crystal; space group; functional; elastic constant (C11) [GPa]
YSi3Ge3Rh4; P3m1, No. 156; ML-DFT-r2SCAN; 240